# Predictions of a model fitted to DFT for possibly hypothetical materials (not first-principles results)

ML-r²SCAN run on Al2Au3GaLi10Pd4Ti10 in C2, no. 5, (101) facet finished: surface energy σ = 1.43 J/m2
ML-r²SCAN run on tetragonal niobyl phosphate, (001) facet finished: surface energy σ = 0.46 J/m2
ML-r²SCAN run on Ba3Pd7Pt2 in R-3m, (21-31) surface finished: surface energy σ = 1.07 J/m2
ML-r²SCAN run on Ti3RuO8 in P2/m, (001) surface finished: surface energy σ = 0.91 J/m2
ML-r²SCAN+rVV10 run on SnMoO5 in Pbcn, (311) surface finished: surface energy σ = 0.86 J/m2
ML-r²SCAN run on Fe2Co2MoO8 in P63/m, (0001) surface finished: surface energy σ = 0.68 J/m2
ML-r²SCAN run on La2Ni2Y in P4/mbm, no. 127, (100) facet finished: surface energy σ = 0.97 J/m2
ML-r²SCAN run on Ru3Sb2Te8W in P-4m2, no. 115, (112) facet finished: surface energy σ = 0.66 J/m2
ML-r²SCAN+rVV10 run on LiBaYS3 in Cmcm, (130) surface finished: surface energy σ = 0.63 J/m2
ML-r²SCAN run on RuPd3C4 in Pmc21, (100) surface finished: surface energy σ = 1.48 J/m2
ML-r²SCAN run on Rb2Ba2Al3CdSb7 in P212121, (100) surface finished: surface energy σ = 0.40 J/m2
ML-r²SCAN run on Pd3Sm2Zn in Cmm2, no. 35, (021) facet finished: surface energy σ = 1.21 J/m2